Surrogate-model predictions

{"compound": "wurtzite GaN", "system": "C_Ga substitution paired with Y substituting for Ga", "method": "estimated HSE06", "binding energy of the complex formed via C_Ga(+1) + Y_Ga(0) → C_Ga–Y_Ga(+1) [eV]": 0.6}